Approximate values from a learned model for possibly hypothetical materials (not first-principles results)

ML-r²SCAN run on YHfNi₂Zn (Imm2, #44) finished: ΔEf = -0.4 eV per atom